# Approximate values from a learned model for possibly hypothetical materials

the monoclinic Sc5HfC4(1 1 1) surface (C2/m, no. 12) was studied in ML-r2SCAN meta-GGA, where its work function equals 3.06 eV.
S in Ru at 850 K was studied in ML-r2SCAN meta-GGA, where its free energy of segregation to grain boundaries equals -1.63 eV.
The (110) surface of Sc3AgN (C2/c) was studied in ML-r2SCAN meta-GGA, where its work function equals 3.16 eV.
Within ML-r2SCAN with HSE06 band edges, Nb(Pd) in orthorhombic Nb2Pd3Se8 (Pbam, no. 55) (in the growth that favours it most) (remark: further charges may be stable) is found to have a formation energy with Fermi level in mid gap of 0.62 eV.
Mg(Al) in orthorhombic Mg2Al4Ti5O18 (Cccm, no. 66) (in the growth that favours it most) was studied in ML-r2SCAN with HSE06 band edges (remark: further charges may be stable), where its formation energy with Fermi level in mid gap equals 0.75 eV.
Within ML-DD-RSH-CAM, Sc(S) in monoclinic Pb2ScUS6 (P21/c, no. 14) (remark: further charges may be stable) is found to have a transition level above valence band (+1/0) of 1.61 eV.
tetragonal Na2Mn2OTe2 (I4/mmm, no. 139) was studied in ML-HSE06 hybrid DFT, where its estimated band gap equals 2.05 eV.
bilayer NaTaCl6 was studied in ML-r2SCAN+rVV10 (remark: this method failed a lab check), where its work of separation equals 0.217 J/m².
Within ML-r2SCAN and HSE06, monoclinic Zn3PH3O10 (C2/c, no. 15) is found to have an electronic permittivity of 2.48.
monoclinic CaMgBPO6 (P21, no. 4) was studied in ML-r2SCAN meta-GGA, where its energy of formation equals -2.86 eV/atom.
Within ML-r2SCAN meta-GGA, amorphous Ti77Al23 oxynitride with 10% N (remark: a learned potential made the glass) is found to have a static dielectric constant of 25.6.
Within ML-r2SCAN meta-GGA, the monoclinic Ti2PdAu(1 1 0) surface (C2/m, no. 12) is found to have a work function of 4.08 eV.